Machine-learning estimates for materials that may not exist (not calculations).

amorphous Zr28.5Y5.8O65.7 / ML-r2SCAN meta-GGA (remark: a learned potential made the glass) / static relative permittivity εr: 23.2
Tm4GaS3 (I4/mmm) / ML-r2SCAN+rVV10 / formation energy from the elements: -1.94 eV per atom